This document contains no calculations or measurements, only machine-learned estimates of what each named method would give. Some random noise has been added.

The ML-predicted HSE06 number for the association energy (energy released on pairing, with all species neutral) of La on the Ge sublattice paired with an extra Ni atom between lattice sites at nearest-neighbour distance in germanium is 1.7 eV.
With exchange and correlation described by ML-predicted HSE06, the interstitial trapping energy for an interstitial Sc atom trapped by the dopant-decorated vacancy Sb4V in Si (remark: all defects neutral) is 1.27 eV.
With ML-predicted HSE06, the neutral-pair binding energy (positive when the pair is more stable than its separate neutral parts) for a pair of adjacent defects in silicon comprising one O atom in place of a host Si atom and an interstitial Pd atom is about 2.17 eV.
The ML-predicted HSE06 number for the neutral-pair binding energy of the Co_Si substitutional defect as a nearest neighbour of Sb at a site normally held by Si in SiGe, ordered as zinc blende (the real alloy is random) is 1.38 eV.
Note that the ML-predicted HSE06 binding energy (energy released when two neutral defects form a neutral pair) for Ru occupying one Ge site and the Br-on-Si substitution side by side in SiGe, ordered as zinc blende (the real alloy is random) is 1.96 eV.
The predicted complex binding energy (sum of the two neutral formation energies minus that of the neutral pair) for a single Au interstitial and substitutional In on the Ge site in adjacent positions in the SiGe (F-43m) lattice, using ML-predicted HSE06, is 0.8 eV.
The table lists the ML-predicted HSE06 capture energy (drop in energy on adding one neutral interstitial to the neutral cluster) for the vacancy-dopant cluster C3V in silicon with a single Cu interstitial attached as 3.3 eV.
Modelling a monovacancy with one Sb substituted in its first shell in Ge with the Mn interstitial attached with ML-predicted HSE06, one finds that the interstitial binding energy (relative to the existing neutral cluster and a distant neutral interstitial, positive if bound) is about 3.5 eV.
ML-predicted HSE06 | one Ba atom in place of a host Ge atom next to Fe at an interstitial site in SiGe | binding energy (energy released when two neutral defects form a neutral pair) | about 2.6 eV
Density functional theory with ML-predicted HSE06 puts the association energy (energy released on pairing, with all species neutral) for P at a site normally held by Si and S occupying one Si site in adjacent positions in the SiGe, ordered as zinc blende (the real alloy is random) lattice at 0.55 eV.
ML-predicted HSE06 pair binding energy for substitutional Hf on the Si site next to substitutional Co on the Si site in silicon (remark: all defects neutral): about 1.93 eV.
The ML-predicted HSE06 result for the defect binding energy (pair and separate parts all uncharged, positive means bound) of the first-neighbour pair formed by Hf substituting for Si and the Au interstitial in SiGe is 2.0 eV.
System: germanium containing an extra Ag atom between lattice sites attached to the S4V complex (remark: all defects neutral); functional: ML-predicted HSE06; interstitial trapping energy: 2.17 eV.
The ML-predicted HSE06 result for the defect binding energy (pair and separate parts all uncharged, positive means bound) of a defect pair in SiGe, ordered as zinc blende (the real alloy is random) with the Co_Ge substitutional defect next to a single Co atom replacing Ge is 0.51 eV.
The ML-predicted HSE06 data give the interstitial trapping energy (energy before capture minus energy after, neutral charge states throughout) for the complex formed when the Co interstitial joins the As3V complex in germanium as 3.2 eV.
The interstitial trapping energy that ML-predicted HSE06 assigns to an extra Cu atom between lattice sites trapped by a dopant-vacancy complex of composition AlV in germanium (remark: all defects neutral) is 2.71 eV.
Estimated pair dissociation energy (energy needed to split the neutral pair into isolated neutral defects) for one Pt atom in place of a host Si atom next to the Co_Si substitutional defect in silicon (ML-predicted HSE06): 0.60 eV.
